Source of all values: a machine-learned model estimating the named method's output, not calculations or measurements. Some random noise has been added.

In this work, the cumulative binding energy for a monovacancy with two Te and one Bi substituted in its first shell in Si (remark: all defects neutral) at the ML-HSE06 level is about 7.5 eV.
Going by ML-HSE06, the total binding energy (energy released on assembling the neutral cluster from isolated neutral defects) for a single MgN2V defect in Ge (Fd-3m) should be about 4.8 eV.
For a system consisting of an interstitial Zr atom directly beside the Co-on-Ge substitution in SiGe, the ML-HSE06 pair binding strength (energy by which the neutral pair lies below its separate neutral constituents) is 1.9 eV.
In the case of Bi substituting for Si and Y substituting for Si side by side in silicon (remark: all defects neutral), the binding energy from ML-HSE06 is about 2.4 eV.
According to ML-HSE06, the defect-pair binding energy (all species neutral, positive for attraction) for Mn occupying one Si site as a nearest neighbour of the Li_i defect in SiGe (F-43m) equals 1.91 eV.
For the pair binding energy (energy of the isolated neutral defects minus that of the neutral pair) of the Ba-on-Ge substitution immediately neighbouring one Ta atom in an interstitial position in Ge (Fd-3m), ML-HSE06 yields about 2.59 eV.
